# Approximate values from a learned model (not first-principles results)

- CaNa2SnF8 in Pmmm: ML-r2SCAN shifted to the HSE06 gap index of refraction along c at a wavelength of 589 nm 1.42
- In2LiCrO4 in I-4: ML-r2SCAN+U shifted to the HSE06 gap index of refraction along c at a wavelength of 589 nm 2.51